Machine-learning estimates, not calculations

{"formula": "tetragonal lithium cyanamide (101) on a tetragonal Ca4As2O(001) substrate", "xc": "ML-estimated r2SCAN+rVV10", "work of separation W_sep [J/m²]": 0.82}
{"formula": "B2 TbZn(100) on a tetragonal yttrium disilicide (101) substrate", "xc": "ML-estimated r2SCAN+rVV10", "work of separation W_sep [J/m²]": 2.64}
{"formula": "monoclinic hafnium triselenide (001) on an orthorhombic silicon disulfide (110) substrate", "xc": "ML-estimated r2SCAN+rVV10", "work of separation W_sep [J/m²]": 0.19}
{"formula": "CrSi2-type niobium digermanide (10-11) on an orthorhombic Ag2BaSnS4(100) substrate", "xc": "ML-estimated r2SCAN+rVV10", "remark": "this method failed a lab check: work of separation", "work of separation W_sep [J/m²]": 1.37}